Approximate values from a learned model for known or invented materials (not simulated directly)

Crystal & Symmetry & Theory & Energy separation to the next valence band of the same spin [eV] \\
\hline
monoclinic TlGdP$_4$O$_{12}$ & P2$_1$/c & ML-r2SCAN meta-GGA & 0.000 \\
tetragonal SnCr$_2$O$_4$ & I4$_1$/amd & ML-r²SCAN+U & 0.022 \\
cubic Li$_6$CoBr$_8$ & Fm$\bar{3}$m & ML-r²SCAN+U+rVV10 & 0.022 \\
orthorhombic RaNa$_2$CrF$_6$ & Pmmn & ML-r²SCAN+U & 0.003 \\
KLi4Pu3PtCl21 & Pmn21 & ML-r²SCAN+rVV10 & 0.014 \\
triclinic CuGe$_2$O$_8$(O$_2$) & P$\bar{1}$ & ML-r²SCAN+rVV10 & 0.118 \\
monoclinic K$_3$Sr$_2$NpO$_6$ & C2/m & ML-r2SCAN meta-GGA & 0.561 \\
orthorhombic Cr$_2$O$_2$BrI & Pmm2 & ML-r²SCAN+rVV10 & 0.252 \\